| Crystal | Symmetry | Theory | Interband ε2 (1 eV) |
|---|---|---|---|
| YZr2Co2 | I4/mmm | ML-r2SCAN | 28 |
| HfPd5Pt2 | Pbam, orthorhombic | ML-r2SCAN | 50 |
| Y3Rh2Ga4 | C2/m | ML-r2SCAN | 36 |
| Ca3Sc3Co9Ni8Ir | I-42d, tetragonal | ML-r2SCAN | 42 |
| Zr3AgIr2O3 | P-62m, hexagonal | ML-r2SCAN | 16 |
| Ga6Cu2Al | Immm | ML-r2SCAN | 67 |
| Ir3Zn5 | I4/mmm, tetragonal | ML-r2SCAN | 28 |
| YPd3Al2 | P63/mmc, hexagonal | ML-r2SCAN | 28 |
| Sr6Mg22Nb21Mo15 | Cmmm, orthorhombic | ML-r2SCAN | 42 |
| Y2RhZn6Si4 | R-3m, rhombohedral | ML-r2SCAN | 23 |
| GeCoSn | P4/nmm, tetragonal | ML-r2SCAN | 24 |
| Y3Ga3Fe4Cu2Ge3 | P4/mmm, tetragonal | ML-r2SCAN | 33 |
| Nb2WSe2S4 | Cm, monoclinic | ML-r2SCAN | 2.9 |
| Sc3TaNb2C6 | C2/m | ML-r2SCAN | 26 |
| Nb9Co12Si2W3 | Pmm2, orthorhombic | ML-r2SCAN | 49 |
| Ho4Cu2O | I4/mmm | ML-r2SCAN | 25 |
| Ce4Si6Ag3B2Pt22 | P21/m | ML-r2SCAN | 40 |
| Be4NiPt4 | I4/mmm | ML-r2SCAN | 35 |
| Zr3C2Ge | P63/mmc | ML-r2SCAN | 21 |
| NiCoP4 | P2/m | ML-r2SCAN | 9 |
| LaZnIn2Cu5Ir2 | Cmcm, orthorhombic | ML-r2SCAN | 39 |
| EuAg3Zn | I4/mmm, tetragonal | ML-r2SCAN | 41 |
| CaY2Mg2ScPt2 | Amm2, orthorhombic | ML-r2SCAN | 33 |
| Y3As2S | Immm, orthorhombic | ML-r²SCAN+rVV10 | 0.36 |
| Hf4FeN2 | Cmcm, orthorhombic | ML-r2SCAN | 29 |
| Sc12Ti9Ge2Sb3Rh8 | R-3m, rhombohedral | ML-r2SCAN | 33 |
| In3Pt2Al3 | Cmcm, orthorhombic | ML-r2SCAN | 45 |
| SrCu2La | Pmmn, orthorhombic | ML-r2SCAN | 32 |
| Y4PdAg3 | Pmm2, orthorhombic | ML-r2SCAN | 37 |
| Sr2In4Sn3Ge | P-4m2, tetragonal | ML-r2SCAN | 18 |
| Li28Mg7Cr2Si8 | P-3m1 | ML-r2SCAN | 15 |
| In2Rh4BGe | P4/mmm, tetragonal | ML-r2SCAN | 24 |